Rough figures, taken from calculations and perturbed at random.

In approximate r2SCAN+rVV10, the work per unit area to separate the interface into two free surfaces associated with R-3m HgIn(11-20) on P-3m1 CaI2(0001) (remark: this method failed a lab check: work of separation) is 0.1 J/m².
For F on the O site adjacent to a vacant O site (F(O)–Va(O)) in hafnium zirconate (Pc, long-range-ordered alloy), the approximate HSE (0/3-) transition level above the valence band is about 5.15 eV.
Approximate r²SCAN predicts the peak energy of the highest guest-atom jump for vacancy-assisted diffusion of substitutional Se on Ge sites in germanium (charge state -2) to be 0.7 eV.
The approximate HSE value of the complex binding energy (energy cost of separating the pair) for (Hf(Al)–Va(Al))²⁻ from Hf(Al)⁺ + Va(Al)³⁻ for Hf on Al's site next to a vacancy of Al in rhombohedral LaAlO3 (R-3c) is about -0.1 eV.
The approximate PBE0 (-/3-) transition level above the valence band for F on the O site adjacent to Mg on the Si site (F(O)–Mg(Si)) in α-quartz silicon dioxide (P3_221) (remark: F_O–Mg_Si(-3) may not be converged; at or just beyond a band edge in HSE06) is 7.8 eV.
